crystal & symmetry & case & theory & remark & result \\
\hline
B4TeO8 & No. 15 & tellurium–boron anti-site defect pair, charge: 0 & ML-r²SCAN & - & site-exchange energy for two neighboring atoms 5.5 eV \\
KTbSe2 & R-3m & (0001) surface, from the bulk band edges & ML-r2SCAN+rVV10 & 4f levels left out & ionization potential 2.0 eV \\
CaLa2ZrTi2Ge3Ir6 & No. 164 & - & ML-r²SCAN & - & rigidity modulus 51 GPa \\
LiMgAlP2 & No. 82 & - & ML-r2SCAN+rVV10, without spin-orbit coupling, averaged at 300 K, over all directions & - & direction-averaged hole mass 0.8 mₑ \\